Estimates from a network trained on simulations for real and hypothetical materials.

Mg15 Sn1 Te16 (space group #217), evaluated at temperature T = 300 K / ML-r²SCAN / isotopically pure lattice thermal conductivity: 4.2 W m⁻¹ K⁻¹
F4 Pr1 Tl1 (space group #62), evaluated at temperature T = 300 K / ML-r²SCAN / isotopically pure lattice thermal conductivity: 1.16 W m⁻¹ K⁻¹
Dy4Y8C9 (space group I-43d), at 300 K / ML-r²SCAN / isotopically pure lattice thermal conductivity: 2.38 W m⁻¹ K⁻¹
Al1 Be1 Ge1 H1 O5 (space group #14), evaluated at temperature T = 300 K / ML-r²SCAN / isotopically pure lattice thermal conductivity: 18.4 W m⁻¹ K⁻¹
Ba2TaMoN5 (space group Cmc21), at 300 K / ML-r²SCAN / isotopically pure lattice thermal conductivity: 3.21 W m⁻¹ K⁻¹
As4 Be1 Ga2 Si1 (space group #121), evaluated at temperature T = 300 K / ML-r²SCAN / isotopically pure lattice thermal conductivity: 47 W m⁻¹ K⁻¹
Se8S (space group P2/c), temperature: 300 / ML-r²SCAN+rVV10 / average LTC at 300 K excluding isotope scattering, from r2SCAN Boltzmann transport calculations: 0.81 W m⁻¹ K⁻¹
Ta9Cu2Tc2AsO33 (space group P21/m), at 300 K / ML-r²SCAN / isotopically pure lattice thermal conductivity: 2.59 W m⁻¹ K⁻¹
Ca1 O24 Pd4 Sr7 Te4 (space group #2), evaluated at temperature T = 300 K / ML-r²SCAN+U / isotopically pure lattice thermal conductivity: 2.19 W m⁻¹ K⁻¹
K4 O17 W5 (space group #2) / ML-r²SCAN / average LTC at 300 K excluding isotope scattering, from r2SCAN Boltzmann transport calculations: 0.91 W m⁻¹ K⁻¹
AgInSe2 (space group P-4m2), at 300 K / ML-r²SCAN+rVV10 / isotopically pure lattice thermal conductivity: 0.85 W m⁻¹ K⁻¹
Ba2 Dy6 O15 Ra1 S3 (space group #2), evaluated at temperature T = 300 K / ML-r²SCAN+U / isotopically pure lattice thermal conductivity: 1.72 W m⁻¹ K⁻¹